# Machine-learning estimates for real and hypothetical materials (not calculations)

Formula & Symmetry & System & Method & Result \\
\hline
BaZrGaCu8Pd4 & P3m1 & (11-20) surface & ML-RPBE & RPBE E_ad(CO) -1.26 eV \\
Al3 Fe2 Si1 & #227 & - & ML-r²SCAN, from the Fermi surface & average plasma frequency 1.35 eV \\